Estimates, from a fitted model

# ML-estimated band gap [eV]; ML-estimated thermal conductivity λ [W/(cm K)]; ML-estimated bulk modulus [gigapascals]; ML-estimated dielectric constant
Ce4AlSbS9 2.0 0.0084 59 17.2
Cs3Sb0.21Bi1.79Cl9 3.0 0.00296 13.9 11.1
Cd3Sr2P4O15 4.8 0.0159 72 9.2
WNa3IO4 4.5 0.0141 30.3 6.2
Cs3PMo3O13 3.1 0.0116 29.7 8.7
rubidium copper trifluoride (RbCuF3) 3.2 0.0203 48.5 7.0
GaSi2Cl11 5.6 0.0095 9.5 3.71
Cu3Se2IBr (C2) 1.4 0.0085 33.0 9.3
HCu2N 2.1 0.0350 72 10.5
AgRhGeS4 (Imma) 1.3 0.0144 87 14.5
In3SnSbTe7 0.70 0.00454 26.6 51
ZnEu3SmCs4S9 1.9 0.0102 34.3 10.4
Mn3MoN6 1.4 0.081 116 17.0
FeLaS3 0.58 0.0158 75 25.1
Ag2Se0.9S0.1 0.49 0.00255 63 19.3
BiErO3 2.9 0.0151 89 32.0
Mo3ZnFeS8 (P6_3mc) 0.9 0.0414 83 13.0
Sr2CaSi6N6O6 5.3 0.0375 105 9.8
Ga2BaSe3S 3.3 0.0125 32.8 9.4
ZnYb2S4 2.6 0.0243 73 11.7
Cs2AgBi0.16Sb0.84Br6 2.1 0.00362 22.8 13.4
AgNb2SbS10 1.6 0.0115 28.2 14.1
SrMn0.8Ba0.2Ge2O6 3.3 0.0232 92 9.7
Sc0.3Ga0.7N 3.6 0.128 170 12.9
Cs3Sb2Br6.6Cl2.4 2.6 0.00305 13.5 13.0
PtSeS 0.9 0.154 49.6 18.2
MgBaSeF 2.8 0.0329 49.8 11.6
SnCsAsS5 2.3 0.0088 17.4 11.3
Ga0.74Sb1.26Te0.15 0.65 0.0242 45.7 20.9
K2Ge(AsSe3)2 1.7 0.0077 18.0 13.8
LiIn(BrO3)4 4.9 0.0134 24.4 8.7
CaO0.14S2.86Zr 2.2 0.0155 77 40.2